ML estimates for known or invented materials (not calculations):

WS2 (P63/mmc), Zr on W's site
functional: ML-DD-RSH-CAM
remark: further charges may be stable
(0/1−) acceptor level below the conduction band: 1.42 eV